ML estimates for real and hypothetical materials (not simulated directly):

According to ML-r2SCAN meta-GGA, Ba4Al2InGaS10 (R-3) has a high-frequency dielectric constant ε∞ (r2SCAN) of 5.30.
At the ML-r2SCAN meta-GGA level, Sr3Gd4O9 (R3) shows an electronic part of the relative permittivity (εel) of 3.84.
According to ML-r2SCAN meta-GGA, O4STi (P212121) has a high-frequency dielectric constant ε∞ (r2SCAN) of 4.39.
According to ML-HSE06 hybrid DFT, InLiMgO6Te (R3) has an electronic part of the relative permittivity (εel) of 3.49.
At the ML-r2SCAN meta-GGA level, AlGaS8V2 (P212121) shows a high-frequency dielectric constant ε∞ (r2SCAN) of 5.98.
At the ML-r2SCAN meta-GGA level, AuP2 (P21/c) shows an electronic part of the relative permittivity (εel) of 16.8.
According to ML-r2SCAN meta-GGA, As3Au2K6PRb4 (R3) has an electronic part of the relative permittivity (εel) of 5.78.
According to ML-r2SCAN meta-GGA, Ba3HfSe5 (P4/mbm) has a high-frequency dielectric constant ε∞ (r2SCAN) of 6.18.
According to ML-HSE06 hybrid DFT, Y2MoO4(SeO3)2 (P-1) has an electronic part of the relative permittivity (εel) of 3.61.
At the ML-r2SCAN meta-GGA level, O9Pr4Sr3 (C2/m) shows an electronic part of the relative permittivity (εel) of 3.96.
At the ML-HSE06 hybrid DFT level, H9Li2Re (P-62m) shows an electronic part of the relative permittivity (εel) of 3.22.
At the ML-r2SCAN meta-GGA level, Be2Mg2N4Ti (R-3m) shows a high-frequency dielectric constant ε∞ (r2SCAN) of 7.25.
According to ML-r2SCAN meta-GGA, B2BeO7RaSi (R3) has an electronic part of the relative permittivity (εel) of 2.63.
At the ML-HSE06 hybrid DFT level, Nb2PSe10 (P21212) shows an electronic part of the relative permittivity (εel) of 6.32.
According to ML-r2SCAN meta-GGA, CFKO3Sr (P-6m2) has an electronic part of the relative permittivity (εel) of 2.31.
According to ML-r2SCAN meta-GGA, CeLi2N2 (P-3m1) has an electronic part of the relative permittivity (εel) of 7.44.
At the ML-HSE06 hybrid DFT level, CoO4P (I213) shows an electronic part of the relative permittivity (εel) of 2.86.
At the ML-HSE06 hybrid DFT level, Sr4PbO6 (R-3c) shows an electronic part of the relative permittivity (εel) of 3.79.
According to ML-r2SCAN meta-GGA, HfLa2N2Se2 (P21/c) has an electronic part of the relative permittivity (εel) of 7.65.
According to ML-r2SCAN meta-GGA, Ba3O11Sc2Zn5 (F-43m) has a high-frequency dielectric constant ε∞ (r2SCAN) of 4.09.
According to ML-HSE06 hybrid DFT, K2FeF5·Br2O (C2/c) has an electronic part of the relative permittivity (εel) of 2.51.
At the ML-r2SCAN meta-GGA level, O3SrTi (P31m) shows a high-frequency dielectric constant ε∞ (r2SCAN) of 5.19.
At the ML-r2SCAN meta-GGA level, MgBe5N4 (R3m) shows a high-frequency dielectric constant ε∞ (r2SCAN) of 4.48.
According to ML-r2SCAN meta-GGA, Cu2P35Au7 (Cc) has a high-frequency dielectric constant ε∞ (r2SCAN) of 13.5.
At the ML-r2SCAN meta-GGA level, MgO9Si3Ti (P-1) shows a high-frequency dielectric constant ε∞ (r2SCAN) of 3.12.
At the ML-r2SCANh level, Cu2O3Sr2 (C2/m) shows an electronic part of the relative permittivity (εel) of 3.66.
According to ML-r2SCAN meta-GGA, CuDy2KS4 (Cmcm) has an electronic part of the relative permittivity (εel) of 5.88.
According to ML-r2SCAN meta-GGA, O12Sm2Te3 (P-3m1) has a high-frequency dielectric constant ε∞ (r2SCAN) of 3.45.
At the ML-r2SCAN meta-GGA level, CdPSbSr2 (P21/m) shows an electronic part of the relative permittivity (εel) of 8.9.
At the ML-r2SCAN meta-GGA level, Os2Si3 (P-3) shows an electronic part of the relative permittivity (εel) of 18.6.
According to ML-r2SCAN meta-GGA, Rb2OsO4 (P-62m) has a high-frequency dielectric constant ε∞ (r2SCAN) of 3.00.
According to ML-r2SCAN meta-GGA, CuK2Te4V (Fddd) has a high-frequency dielectric constant ε∞ (r2SCAN) of 7.93.